Estimated by a model fitted to DFT

crystal; theory; work per unit area to separate the interface into two free surfaces [J/m2]
Ni3B(001)/NbB2(11-20); surrogate r²SCAN+rVV10; 5.56